Machine-learning estimates, not calculations

Formula; Theory; Remark; Work of separation [J m-2]
Dy (10-10)/ZnP2 (001) junction; ML-r2SCAN+rVV10; this method failed a lab check: work of separation; 2.28
RbO (001)/BAs (110) junction; ML-r2SCAN+rVV10; -; 0.35
V5Si3 (100)/Bi2MgO6 (100) junction; ML-r2SCAN+rVV10; this method failed a lab check: work of separation; 5.7
P63/mmc Ti2GaC(0001) on I-42m V3S(110); ML-r2SCAN+rVV10; -; 3.76
Pd (110)/RbIO3 (11-20) junction; ML-r2SCAN+rVV10; this method failed a lab check: work of separation; 0.95
P4/mmm FeNi(001) on Fm-3m Mg2Si(110); ML-r2SCAN+rVV10; this method failed a lab check: work of separation; 2.75
Na (110) on a Zr-terminated Zr2SnC (0001) substrate; ML-r2SCAN+rVV10; this method has passed no lab check, and failed one on pairs that react; 1.26
Cu (100)/Ag2ZnSnS4 (103) junction; ML-r2SCAN+rVV10; this method failed a lab check: work of separation; 1.85